Surrogate-model predictions

Q: What does ML-HSE06 give for the In_{Hf}–Cu_{Hf} complex in monoclinic HfO2?
A: The binding energy (positive if they attract) (Cu_Hf(0) + In_Hf(0) → Cu_Hf–In_Hf(0)) is 0.98 eV.